{"formula": "monoclinic Cs1 O6 Rb2 Sc1 U1", "sg": "Pm, #6", "xc": "ML-r2SCAN", "G [GPa]": 31.2}
{"formula": "Pd (001) bonded to KBr (001)", "xc": "ML-r2SCAN+rVV10", "remark": "this method failed a lab check", "W_sep [J/m2]": 0.66}
{"formula": "I4/mcm W5Si3(110) on P63mc CdBr2(0001)", "xc": "ML-r2SCAN+rVV10 with HSE06 band edges", "remark": "this method failed a lab check", "n-type Schottky barrier height [eV]": 0.28}
{"formula": "monoclinic Ba2 Mo1 O6 Os1", "sg": "C2/c, #15", "xc": "ML-HSE06", "estimated energy gap [eV]": 1.26}
{"formula": "Na8OBr3Cl3", "sg": "R-3m", "xc": "ML-r2SCAN+rVV10", "estimated energy gap [eV]": 3.10}
{"formula": "triclinic C13H10O3S4", "sg": "P-1, #2", "xc": "ML-r2SCAN", "high-frequency dielectric constant ε∞": 3.67}
{"formula": "P4/mmm Ca3BN3 (110) covered by Cmcm Y3Ge4 (001)", "xc": "ML-r2SCAN+rVV10 with HSE06 band edges", "remark": "this method failed a lab check", "n-type Schottky barrier height [eV]": 0.10}
{"formula": "trigonal Au6 Ba2 Ni1", "sg": "P321, #150", "xc": "ML-r2SCAN", "heat of formation [eV atom⁻¹]": -0.50}
{"formula": "triclinic Cu1 F6 Si1", "sg": "P-1, #2", "case": "V_Cu^{×} center, at the Cu-rich extreme", "xc": "ML-r2SCAN", "defect formation energy [eV]": 5.25}
{"formula": "tetragonal ordered ZnGe0.5Sn0.5P2", "sg": "I-4, #82", "case": "V_Sn center", "xc": "ML-r2SCAN with HSE06 band edges", "remark": "further charges may be stable", "ε(+/0) − Ev [eV]": 0.43}
{"formula": "monoclinic F8 N4 P4", "sg": "P2_1/c, #14", "case": "(001)-oriented surface, from the bulk band edges", "xc": "ML-r2SCAN+rVV10", "ionization potential (IP) [eV]": 8.10}
{"formula": "a-SnGeSbTe (atomic ratio Sn:Ge:Sb:Te = 10:47:23:20)", "xc": "ML-r2SCAN+rVV10", "remark": "a learned potential made the glass", "E_form [eV atom⁻¹]": 0.10}